ML estimates for known or invented materials.

ML-DFT-r2SCAN run on Ca3Cr10Co5P6 in P-3, trigonal finished: real part of the dielectric function at 633 nm = 5.4
ML-DFT-r2SCAN run on Ca2MgNi4P3 in P-4m2, tetragonal finished: real part of the dielectric function at 633 nm = -2.8